Compound	Space group	Method	Cohesion energy [eV/atom]
Hf3B4	Immm	ML-r2SCAN	7.2